Calculated results with some random noise added

Q: What does approximate hybrid DFT (HSE06) give for F on O's site next to F on O's site in alpha-Al2O3 (space group R-3c)?
A: The (+2/0) thermodynamic transition level above the valence band edge is 6.34 eV.

Q: What does approximate hybrid DFT (HSE06) give for a defect pair of a N-for-C substitution and an Al-for-Si substitution in 3C-SiC (space group F4̄3m)?
A: The E_b for Al_Si⁻¹ + N_C⁺¹ -> (Al_Si-N_C)⁰ (positive if bound) is 1.09 eV.

Task: estimate the approximate hybrid DFT (HSE06) result for a defect pair of a Sr-for-Hf substitution and an Al-for-Hf substitution in ferroelectric orthorhombic HfO₂ (remark: the host may rearrange around Al_Hf–Sr_Hf(0)).
Answer: E_b for neutral defects (positive if bound) 1.45 eV

Q: What does approximate hybrid DFT (HSE06) give for Sn on Si's site next to interstitial Na in alpha-quartz SiO2 (space group P3221)?
A: The E_b for Sn_Si⁻¹ + Naᵢ⁺¹ -> (Sn_Si-Naᵢ)⁰ (positive if bound) is 1.06 eV.